Surrogate-model predictions

Formula	Theory	Remark	Result
Cu3NbSe4 (100) [P-43m] on a GaAs (100) [F-43m] substrate	surrogate r2SCAN+rVV10	-	work per unit area to separate the interface into two free surfaces 1.03 J/m^2
Rh (111) [Fm-3m] on a TaTe4 (100) [P4/mcc] substrate	surrogate r2SCAN+rVV10	-	work per unit area to separate the interface into two free surfaces 1.62 J/m^2
Pmmn TaNi3(010) on I4/mmm OsAl2(110)	surrogate r2SCAN+rVV10	this method failed a lab check: work of separation	work per unit area to separate the interface into two free surfaces 4.43 J/m^2
Pd (111) [Fm-3m] on a BaO2 (001) [I4/mmm] substrate	surrogate r2SCAN+rVV10	this method failed a lab check: work of separation	work per unit area to separate the interface into two free surfaces 0.91 J/m^2
polar orthorhombic hafnia-type HfO2 (110)/Pt (001) interface	surrogate r2SCAN+rVV10	this method failed a lab check: a work of adhesion's change between two substrates	reversible work per unit area to separate the interface into two free surfaces 1.79 J/m^2
VB (010) [Cmcm] on a Ti (0001) [P63/mmc] substrate	surrogate r2SCAN+rVV10	-	work per unit area to separate the interface into two free surfaces 5.34 J/m^2
Ba2SnO4 (001) [I4/mmm] on an AlInAs2 (001) [P-4m2] [zincblende (100)] substrate	surrogate r2SCAN+rVV10	-	work per unit area to separate the interface into two free surfaces 0.96 J/m^2
InGaN2 (010) [Pmc21] [wurtzite (10-10)] on a CuSbS2 (100) [Pnma] substrate	surrogate r2SCAN+rVV10	-	work per unit area to separate the interface into two free surfaces 1.15 J/m^2
NiTe2 (0001) [P-3m1] on a Rb2O (110) [Fm-3m] substrate	surrogate r2SCAN+rVV10	this method failed a lab check: work of separation	work per unit area to separate the interface into two free surfaces 0.57 J/m^2
AlPO4 (10−12)/Zr (0001) interface	surrogate r2SCAN+rVV10	this method failed a lab check: a work of adhesion's change between two substrates	reversible work per unit area to separate the interface into two free surfaces 1.89 J/m^2
GaP (100) [F-43m] on a CuScO2 (11-20) [P63/mmc] substrate	surrogate r2SCAN+rVV10	-	work per unit area to separate the interface into two free surfaces 1.14 J/m^2
Pm-3m NbO(110) on P3221 SiO2(10-11)	surrogate r2SCAN+rVV10	this method failed a lab check: work of separation	work per unit area to separate the interface into two free surfaces 2.57 J/m^2
R-3c Fe2O3(0001) on Fm-3m SrCl2(111)	surrogate r2SCAN+rVV10	-	work per unit area to separate the interface into two free surfaces 0.84 J/m^2
TiTc (111) [Pm-3m] on a GaP (110) [F-43m] substrate	surrogate r2SCAN+rVV10	this method failed a lab check: work of separation	work per unit area to separate the interface into two free surfaces 3.42 J/m^2
Fm-3m ZrN(100) on Pnma MoGe2(101)	surrogate r2SCAN+rVV10	-	work per unit area to separate the interface into two free surfaces 2.38 J/m^2
InAs (100) [F-43m] on a BaZrO3 (100) [Pm-3m] substrate	surrogate r2SCAN+rVV10	-	work per unit area to separate the interface into two free surfaces 1.11 J/m^2